# ML estimates (not simulated directly)

When Np₆CuS₂ [P-62m] is calculated with ML-DFT-r2SCAN, the Debye temperature θD is 226 K.
When MoMn₄Zn [F-43m] is calculated with ML-DFT-r2SCAN, the Debye temperature θD is 437 K.
When BaBi4O6Cl2 [I4/mmm] is calculated with ML-r2SCAN+rVV10, the Debye temperature θD is 245 K.
When Bi₂SeO [P2₁/m] is calculated with ML-r2SCAN+rVV10, the Debye temperature θD is 153 K.
When SrFe₄AsO₁₂ [C2] is calculated with ML-r2SCAN+U, the Debye temperature θD is 462 K.
When Ru₂PdZn₉ [P4/mmm] is calculated with ML-DFT-r2SCAN, the Debye temperature θD is 326 K.
When La₃PN₅ [I4/mcm] is calculated with ML-DFT-r2SCAN, the Debye temperature θD is 413 K.
We ran ML-DFT-r2SCAN on Pd₆AgAu [P4/mmm] and found that its Debye temperature θD is 260 K.
We ran ML-DFT-r2SCAN on MnGaPd [F-43m] and found that its Debye temperature θD is 249 K.
When Hf₆ZrGaCo₆ [Cmmm] is calculated with ML-DFT-r2SCAN, the Debye temperature θD is 330 K.
When La₂Ge₂As₂W₂Au [Cmcm] is calculated with ML-DFT-r2SCAN, the Debye temperature θD is 297 K.
When lithium vanadyl phosphate [P2₁/c] is calculated with ML-r2SCAN+U, the Debye temperature θD is 649 K.
When BaNa₂GaF₈ [P-1] is calculated with ML-DFT-r2SCAN, the Debye temperature θD is 281 K.
We ran ML-r2SCAN+rVV10 on SrMgS₂ [R-3m] and found that its Debye temperature θD is 403 K.
We ran ML-DFT-r2SCAN on Al6Mg2CO [Fm-3m] and found that its Debye temperature θD is 630 K.
We ran ML-DFT-r2SCAN on Ce2Ni3GaGe4 [P-4m2] and found that its Debye temperature θD is 338 K.
When magnesium dimolybdate [P2₁] is calculated with ML-DFT-r2SCAN, the Debye temperature θD is 281 K.
When Ba₂W₂N₅ [P2/m] is calculated with ML-DFT-r2SCAN, the Debye temperature θD is 321 K.
We ran ML-DFT-r2SCAN on ZnAg [Pm-3m] and found that its Debye temperature θD is 214 K.
We ran ML-DFT-r2SCAN on LaIrSn₅ [I4/mmm] and found that its Debye temperature θD is 218 K.
We ran ML-r2SCAN+rVV10 on BiScAuTe3 [P21/m] and found that its Debye temperature θD is 150 K.
We ran ML-DFT-r2SCAN on AgMo₃Pd₄Ru₁₅ [Cmmm] and found that its Debye temperature θD is 468 K.
We ran ML-r2SCAN+rVV10 on C₁₀H₈MgN₆O₄S₂ [P-1] and found that its Debye temperature θD is 347 K.
We ran ML-DFT-r2SCAN on LiTlF₄ [P3₁21] and found that its Debye temperature θD is 288 K.